Predictions of a model fitted to DFT (not calculations).

Calculations on amorphous Zr53Sr33Al14 oxide with ML-r²SCAN+rVV10 (remark: a learned potential made the glass) yield a per-atom formation energy of -3.5 eV/atom. Calculations on a-Ti$_{0.72}$Ba$_{0.2}$Si$_{0.08}$ with ML-r²SCAN (remark: a learned potential made the glass) yield a per-atom formation energy of 0.1 eV/atom. With ML-r²SCAN+rVV10, we obtain for glassy Ca$_{0.96}$Al$_{0.04}$O$_{1.02}$ (remark: a learned potential made the glass) a per-atom formation energy of -3.0 eV/atom. With ML-r²SCAN+rVV10, we obtain for glassy Y$_{0.39}$Si$_{0.39}$Zr$_{0.17}$Hf$_{0.05}$O$_{1.805}$ (remark: a learned potential made the glass) a per-atom formation energy of -3.5 eV/atom. Calculations on amorphous Ni60Al40 oxide with ML-r²SCAN+rVV10 (remark: a learned potential made the glass) yield a per-atom formation energy of -2.3 eV/atom. Calculations on glassy Al$_{0.47}$Ba$_{0.26}$Lu$_{0.14}$Hf$_{0.13}$O$_{1.435}$ with ML-r²SCAN+rVV10 (remark: a learned potential made the glass) yield a per-atom formation energy of -3.4 eV/atom. With ML-r²SCAN+rVV10, we obtain for glassy Ba$_{0.61}$Zr$_{0.27}$Y$_{0.12}$O$_{1.33}$ (remark: a learned potential made the glass) a per-atom formation energy of -3.3 eV/atom. With ML-r²SCAN+rVV10, we obtain for amorphous Ta55Zr45 oxide (remark: a learned potential made the glass) a per-atom formation energy of -3.3 eV/atom.